amorphous Ge37As9Se54 (at.%) by ML-r2SCAN+D3 (remark: a learned potential made the glass) → predicted band gap excluding tail states 1.53 eV
amorphous Si42Al32Y16Ti10 oxynitride with 36% N by ML-DFT-HSE06 (remark: a learned potential made the glass) → predicted band gap (tail states included) 3.47 eV